A fitted model's guesses for real and hypothetical materials:

Task: estimate the ML-HSE06 result for La2Mo3O12 [No. 174].
Answer: formation energy from the elements -2.5 eV atom⁻¹